tetragonal C1 N7 P1 V2 Zr2 in P-4m2, No. 115 | ML-r²SCAN | B/G: 2.19
monoclinic Ge5 La4 Si2 in P2/m, No. 10 | ML-r²SCAN | average sound velocity: 2.93 km/s
hexagonal Cu3 Ir1 Pd4 Y2 in P6/mmm, No. 191 | ML-r²SCAN | lowest plasmon energy: 9.3 eV
monoclinic As3 In8 in C2/m, No. 12 | ML-r²SCAN+rVV10 | Im ε_inter at ħω = 3 eV: 17.2